Predictions of a model fitted to DFT for possibly hypothetical materials.

compound	symmetry	case	method	remark	result
C10H16Eu2Mo4N2O22	C2	-	ML-r²SCAN+U	-	hole effective mass 10.5 m_0
In0.125Ga0.875Sb/In0.375Ga0.625Sb on GaSb(001)	-	-	ML-HSE06 + spin-orbit coupling	this method failed a lab check	valence band offset E$_{v}$(In$_{0.125}$Ga$_{0.875}$Sb) − E$_{v}$(In$_{0.375}$Ga$_{0.625}$Sb) -0.09 eV
Al$_{0.42}$Ba$_{0.34}$B$_{0.24}$O$_{0.84}$N$_{0.327}$ glass	-	-	ML-r²SCAN with HSE06's shift	a learned potential made the glass; this method failed a lab check	estimated E$_{Tauc}$ 4.10 eV
(103)-oriented SbCuGa$_{2}$ surface	P4/mmm, No. 123	-	ML-r2SCAN meta-GGA	-	surface energy γ 0.36 J/m^2
La2Zr4O11	C2/c	(130) surface, from the bulk band edges	ML-r2SCAN meta-GGA	-	E$_{vac}$ − E$_{VBM}$ 6.58 eV
CoAl$_{2}$O$_{4}$(100) [Fd-3m] with a DyNiSb(100) [F-43m] overlayer	-	-	ML-r²SCAN+rVV10	this method failed a lab check	work of separation W$_{sep}$ 2.27 J/m^2
InP/Zn0.375Cd0.625S0.625Se0.375 on Si0.78125Ge0.21875(001)	-	-	ML-HSE06 + spin-orbit coupling	this method failed a lab check	valence band offset E$_{v}$(InP) − E$_{v}$(Zn$_{0.375}$Cd$_{0.625}$S$_{0.625}$Se$_{0.375}$) 0.81 eV
β-Al0.5In0.25Ga1.25O3/β-Al0.5In0.5GaO3 on β-Al0.75Ga1.25O3(001)	-	-	an ML model of a dielectric-dependent hybrid + spin-orbit coupling	this method failed a lab check	conduction band offset E$_{c}$(β-Al$_{0.5}$In$_{0.5}$GaO$_{3}$) − E$_{c}$(β-Al$_{0.5}$In$_{0.25}$Ga$_{1.25}$O$_{3}$) -0.27 eV